Machine-learning estimates, not calculations

formula & method & remark & ideal work of separation [J/m²] \\
\hline
CuPd(110)/BeO(11$\bar{2}$0) & surrogate r2SCAN+rVV10 & this method failed a lab check: a work of adhesion's change between two substrates & 0.88 \\
P$\bar{3}$m1 MgBr$_{2}$(0001) with a C2/c LaNbO$_{4}$(110) overlayer & surrogate r2SCAN+rVV10 & - & 0.3 \\